About these data: all values are estimated by a machine-learned model of the named method and are neither calculated nor measured. Some random noise has been added.

The surrogate HSE06 functional places the association energy (neutral pair from neutral constituents, positive if bound) for Se_Ge–Hfᵢ in germanium (Ge) at 1.17 eV.
With exchange and correlation described by surrogate r²SCAN, the relaxed work of separation for Mo (110) deposited over N at a dose of 8.0e14 cm^-2 on NbC (001) (remark: not checked against measurements) is 1.2 J/m2.
Next is interstitial N at the junction of CoSi and SiGe (100) (remark: an idealized interface), where surrogate r²SCAN puts the interface segregation energy (lowest-energy interface site minus semiconductor bulk site) at about -2.0 eV.
The surrogate r²SCAN functional places the segregation energy per dopant atom for P on a host lattice site placed at the amorphous SiO2-on-Si (100) interface (remark: an idealized interface; a learned potential made the glass) at -0.2 eV.
The value we adopt for the surrogate r²SCAN segregation energy of the VSi2/SiGe (100) interface with the O_i defect (remark: an idealized interface) is -0.46 eV.
The binding energy (positive if they attract) (between neutral defects) obtained with surrogate HSE06 for a S vacancy neighboring a Cr interstitial defect in molybdenite (MoS2) (No. 194) is about 1.1 eV.
Question: For TaN-terminated Ta2N (11-21) coated with TiN (001), with an amount of Cl equivalent to 1/3 ML at the boundary (remark: not checked against measurements), what is the relaxed separation work (lower of the values for leaving the impurity on the film or on the substrate) in surrogate r²SCAN? Answer: 0.2 J/m2.
Surrogate r²SCAN | an extra W atom between lattice sites at an interface site in the amorphous ScTaO4/SiGe (100) stack (remark: an idealized interface; a learned potential made the glass) | dopant segregation energy (positive if the dopant prefers the semiconductor interior to every interface site) | about 0.1 eV
[surrogate r²SCAN] The segregation energy for the Sc (hcp)/Ge (110) interface with interstitial Fe (remark: an idealized interface) is about -2.91 eV.
The predicted binding energy of the complex (isolated defects minus complex) for neutral defects for interstitial Au next to interstitial Li in cubic Y2O3 (Ia-3), using surrogate HSE06, is 2.8 eV.
For a system consisting of the Eu (bcc)/Si (100) interface with one Bi atom in place of a host Si atom (remark: an idealized interface), the surrogate r²SCAN segregation energy (dopant energy at the best interface site minus that inside the semiconductor) is -1.44 eV.
This section concerns interstitial nickel neighboring a tin substitutional on germanium in zincblende Si₀.₅Ge₀.₅ (chemically ordered alloy), whose binding energy for neutral pair from neutral constituents (positive if bound) in surrogate HSE06 is 0.56 eV.
If you need the binding energy (positive = bound) for neutral pair from neutral constituents for interstitial H next to interstitial Ti in diamond cubic Si (Fd-3m), surrogate HSE06 gives 1.70 eV.
